Estimates, from a fitted model

For each compound: ML-estimated bulk modulus K [gigapascals]; ML-estimated thermal conductivity [W/(m K)]; ML-estimated formation enthalpy [eV per atom]
Al1.044Ni0.8136Co0.0904Pt0.048 is 164 33.9 -0.63
Ga2S0.1O2.9 is 183 7.6 -2.24
BaCoO is 64 1.89 -1.65
Hg5Ni6 is 122 41.5 0.02
Bi6SnSe10 is 43.3 0.73 -0.33
V2SnN is 160 17.3 -0.68
Pd5Sn3 is 137 16.5 -0.63
BaNaF3 is 55 2.69 -3.71